## glassy Te0.58Sc0.27Al0.15O1.24N0.37
ML-r2SCAN meta-GGA results
remark: a learned potential made the glass
formation energy: -1.8 eV/atom

## MgH8C5S4N12 (No. 2)
ML-HSE06 hybrid DFT results
estimated band gap: 4.3 eV

## CoZn4In7Sn4As16 (No. 82)
ML-r²SCAN+rVV10 results
energy of formation: -0.2 eV per atom

## Ir(111)/single-layer SnSe junction
ML-r²SCAN+rVV10 results
unrelaxed work of separation: 1.8 J/m²

## Sr3Pt4Ru2 (C2/m)
ML-r2SCAN meta-GGA results
shear modulus: 39 GPa

## SrTl(110) contact to cubic GeTe(100)
ML-r²SCAN+rVV10 with HSE06 band edges results
remark: this method failed a lab check
electron barrier: 0.2 eV

## Sb3TeBr8Cl2 (No. 1)
ML-r²SCAN+rVV10 results
mean electron mass: 4 electron masses

## Cu6AgIn(10-10) (No. 187)
ML-r2SCAN meta-GGA results
work function: 4.4 eV

## Sr0.5Pb0.5Hf0.5Ti0.5O3/KTaO3 heterojunction grown on BaSn0.5Ge0.5O3(001)
an ML model of a dielectric-dependent hybrid + SOC results
remark: this method failed a lab check
hole barrier from the first layer into the second: 1.0 eV

## Pnma GdGaO3(100) on P213 RuSi(110)
ML-r²SCAN+rVV10 with HSE06 band edges results
remark: 4f levels left out
valence offset (film less substrate): -3.8 eV

## CaEu3Bi2Br2 (No. 58)
ML-r2SCAN meta-GGA results
estimated band gap: 0.1 eV

## Pd2Al5 (No. 15)
ML-r2SCAN meta-GGA results
plasma frequency: 4.3 eV

## Sr4ZrN4 (No. 2), neutral missing N atom (v_N), μ_N at the N-rich limit
ML-r2SCAN meta-GGA results
defect formation energy: 2.6 eV

## N in Mo at 900 K
ML-r2SCAN meta-GGA results
free energy of segregation to grain boundaries: -2.1 eV

## CsRaAsO4 (No. 113)
ML-HSE06 hybrid DFT results
estimated band gap: 5.4 eV

## Fm-3m PbSe(100) on P42/ncm AuBr(001), fit 2
ML-r²SCAN+rVV10 results
remark: this method failed a lab check
work of separation: 0.3 J/m²

## interface between Na(110) and β-YF3-structured YF3(010)
ML-r²SCAN+rVV10 with HSE06 band edges results
electron barrier: 2.1 eV

## MgTe2(110)/Ca4As2O(101) interface
ML-r²SCAN+rVV10 results
remark: this method failed a lab check
work of separation: 1.1 J/m²

## bilayer SnPTe3
ML-r²SCAN+rVV10 results
remark: this method failed a lab check
work of separation: 0.30 J/m²

## Li2ScNpO6 (No. 146), native Li interstitial (Li_i)
ML-r²SCAN with HSE06 band edges results
remark: further charges may be stable
transition level above valence band (0/-1): 3.1 eV

## CaW31 (No. 225)
ML-r2SCAN meta-GGA results
bulk modulus: 304 GPa

## glassy SiO2-ZrO2-Nb2O5 (molar ratio 48.4:44.1:7.5)
ML-r2SCAN meta-GGA results
remark: a learned potential made the glass
static dielectric constant: 11

## Rb3PaSe4 (Cmmm)
ML-r²SCAN+rVV10 results
hole mass: 1.3 m_e

## Gd on GaAs(001)
ML-r2SCAN meta-GGA results
interface energy: -3.7 J/m²

## LaUO4 (No. 166)
ML-r²SCAN+U results
bulk modulus: 174 GPa

## Ca2Sn (No. 62), Bi on the Ca site (Bi_Ca)
ML-r²SCAN with HSE06 band edges results
remark: further charges may be stable
transition level above valence band (0/-1): 0.2 eV

## Sn(100)/single-layer Bi2Te3 junction
ML-r²SCAN+rVV10 results
unrelaxed work of separation: 0.4 J/m²

## glassy Si0.75Zr0.25O0.92N0.72
ML-r2SCAN meta-GGA results
remark: a learned potential made the glass
static dielectric constant: 10

## interface between Hf(0001) and N-terminated antiperovskite-structured Ti3AlN(001)
ML-r²SCAN+rVV10 results
remark: this method failed a lab check
work of separation: 3.4 J/m²

## K2SrAl4Si4 (I4/mmm)
ML-r²SCAN+rVV10 results
energy of formation: -0.2 eV per atom

## C14H15FN4O4 (P-1)
ML-r2SCAN meta-GGA results
electronic permittivity: 2.9

## glassy Si0.93Hf0.07O0.96N0.69
ML-r²SCAN with HSE06's shift results
remark: a learned potential made the glass; this method failed a lab check
estimated Tauc gap: 4.5 eV